Formula, Symmetry, Theory, Remark, Result
La2Pt7AlP3(114) slab, I-4m2, ML-DFT-r2SCAN, -, work function φ 4.29 eV
K17H9Au2C6O14, P21, ML-r²SCAN+rVV10, -, hole effective mass mp* 15.7 m_e
Ag2CuSiS4(102) slab, I-4, ML-DFT-r2SCAN, -, work function φ 5.86 eV
interface of NaSb0.5Ta0.5O3 with CaSnO3 on LSAT(001), -, an ML model of a dielectric-dependent hybrid+SOC, this method failed a lab check, conduction-band offset (CaSnO3 minus NaTa0.5Sb0.5O3) -0.28 eV